Estimates for ideal, clean interfaces

| crystal | method | remark | work of separation W_sep [J/m^2] |
|---|---|---|---|
| Ta2C (01-11) (P-3m1)/SrTiO3 (110) (Pm-3m) | estimated r²SCAN+rVV10 | this method failed a lab check: work of separation | 2.25 |